A fitted model's guesses for possibly hypothetical materials (not simulated directly):

beryllium phosphide (BeP<sub>4</sub>) (P2<sub>1</sub>/c) | ML-r2SCAN+rVV10 | incompressibility 83 GPa
Ba<sub>2</sub>La<sub>2</sub>MnW<sub>2</sub>O<sub>12</sub> (R-3m) | ML-r2SCAN+U | incompressibility 131 GPa